Surrogate-model predictions for real and hypothetical materials.

formula & symmetry & functional & estimated band-gap energy [eV] \\
\hline
CsGe$_{4}$ & I4/mmm & ML-r²SCAN & 0.0 \\
Cr$_{3}$Sc$_{2}$O$_{12}$ & Fmm2 & ML-r²SCAN & 2.2 \\
Mn$_{2}$Ti$_{14}$Sc$_{57}$Hf$_{7}$ & P$\bar{4}$m2 & ML-r²SCAN & 0.0 \\
C18H12In2NiO4 & Cmcm & ML-r2SCAN+rVV10 & 1.6 \\
PaTiSn & F-43m & ML-r²SCAN & 0.0 \\
Pu$_{2}$LaTe$_{4}$ & Fd$\bar{3}$m & ML-r²SCAN & 0.0 \\
CdBi$_{4}$O$_{8}$ & P$\bar{1}$ & ML-r²SCAN & 1.3 \\
Zr4Pd3Cu2 & C2/m & ML-r²SCAN & 0.0 \\
C7H10NO5P & P-1 & ML-r2SCAN+rVV10 & 3.5 \\
Rb2BaUSe4 & P2/m & ML-r2SCAN+rVV10 & 0.6 \\
ZnRu$_{5}$V$_{4}$ & P4/mmm & ML-r²SCAN & 0.0 \\
NpBi$_{3}$K$_{3}$S$_{8}$ & R$\bar{3}$m & ML-r2SCAN+rVV10 & 1.4 \\
Nb$_{2}$TaEuBa$_{2}$As$_{7}$ & Pmmm & ML-r²SCAN & 0.0 \\
Zn$_{2}$Si$_{4}$GeBi$_{4}$Sb$_{6}$ & R$\bar{3}$m & ML-r²SCAN & 0.0 \\
V$_{3}$Mg$_{4}$O$_{7}$ & C2/m & ML-r2SCAN+U & 2.4 \\
Zn$_{16}$AgMg$_{2}$ & R3m & ML-r²SCAN & 0.0 \\